{"formula": "Re4TcC3", "sg": "P63/mmc", "case": "(11-28) surface", "xc": "ML-r2SCAN meta-GGA", "work function φ [eV]": 4.84}
{"formula": "TaCr3(1 1 3) surface", "sg": "P4/nmm", "xc": "ML-r2SCAN meta-GGA", "work function φ [eV]": 4.02}
{"formula": "TiReB3(0 1 0) surface", "sg": "Cmcm", "xc": "ML-DFT (PBEsol)", "work function φ [eV]": 4.76}
{"formula": "FeHf8Te6(0 0 1) surface", "sg": "Pmmn", "xc": "ML-r2SCAN meta-GGA", "work function φ [eV]": 3.87}
{"formula": "Pd4AlSi(1 3 0) surface", "sg": "Pmc21", "xc": "ML-r2SCAN meta-GGA", "work function φ [eV]": 4.78}
{"formula": "Hf15Ti2V3Ge10N30(1 3 1) surface", "sg": "C2/m", "xc": "ML-r2SCAN meta-GGA", "work function φ [eV]": 3.51}
{"formula": "TaZn9Ba2(1 1 5) surface", "sg": "P4/mmm", "xc": "ML-r2SCAN meta-GGA", "work function φ [eV]": 3.10}
{"formula": "Hf4SiSn3Ge2(1 1 1) surface", "sg": "C2/c", "xc": "ML-r²SCAN+rVV10", "work function φ [eV]": 4.26}
{"formula": "Hf4ReZn3(1 1 4) surface", "sg": "Pmmm", "xc": "ML-DFT (PBEsol)", "work function φ [eV]": 4.38}
{"formula": "Ni5RuRh6(1 1 0) surface", "sg": "Cmmm", "xc": "ML-r2SCAN meta-GGA", "work function φ [eV]": 4.63}
{"formula": "Mn4MgSi4(1 1 -1) surface", "sg": "C2/m", "xc": "ML-r2SCAN meta-GGA", "work function φ [eV]": 4.07}
{"formula": "Tl2PbBi", "sg": "P4mm", "case": "(110) surface", "xc": "ML-r2SCAN meta-GGA", "work function φ [eV]": 3.79}
{"formula": "Ca2IrZn3(0001) surface", "sg": "R-3m", "xc": "ML-r2SCAN meta-GGA", "work function φ [eV]": 2.61}
{"formula": "Zr5Ru3(10-11) surface", "sg": "P63/mcm", "xc": "ML-r2SCAN meta-GGA", "work function φ [eV]": 3.59}
{"formula": "BaLa3Ge3Rh", "sg": "F-43m", "case": "(110) surface", "xc": "ML-r2SCAN meta-GGA", "work function φ [eV]": 2.65}
{"formula": "VPd2Pt", "sg": "I4/mmm", "case": "(110) surface", "xc": "ML-r2SCAN meta-GGA", "work function φ [eV]": 4.53}